Values estimated by a neural network for known or invented materials (not calculations)

Calculations on amorphous Fe73P17Nb10 with ML-r2SCAN (remark: a learned potential made the glass) yield a mass density (ρ) of 7.4 g/cm^3. Calculations on BaGeO3/SrGeO3 on GdScO3(001) with an ML model of a dielectric-dependent hybrid with spin–orbit coupling (remark: this method failed a lab check) yield a hole barrier from BaGeO3 into SrGeO3 of 0.0 eV. Calculations on LuS(100) (Fm-3m) on top of W(111) (Im-3m) with ML-r²SCAN+rVV10 (remark: this method failed a lab check) yield an interface separation energy of 2.6 J/m². Calculations on the TiH2/AlGaN2(000-1) contact with ML-r²SCAN with HSE06 band edges (remark: this method failed a lab check) yield a ΦBn of 1.4 eV.